Predictions of a model fitted to DFT (not first-principles results).

Compound, Symmetry, Case, Method, Predicted band gap at the surface [eV]
PbCo3(PO4)3, "Imma, No. 74", (011) face, ML-r2SCAN+U, 0.47
barium titanium oxide (Ba3TiO5), "R3c, No. 161", (11-20) face, ML-r²SCAN, 2.59
silver metagermanate, "P2_12_12_1, No. 19", (201) face, ML-r²SCAN, 0.37
magnesium selenide, "F-43m, No. 216", (100) face, ML-r2SCAN+rVV10, 2.81
Au4P3Se4, "P-1, No. 2", (1-11) face, ML-r²SCAN, 0.77
copper metasilicate, "R-3, No. 148", (11-20) face, ML-r²SCAN, 0.83
barium orthostannate, "P2_1/m, No. 11", (010) face, ML-r2SCAN+rVV10, 3.25
lithium calcium indium nitride (LiCaInN2), "P2_1/c, No. 14", (010) face, ML-r²SCAN, 1.18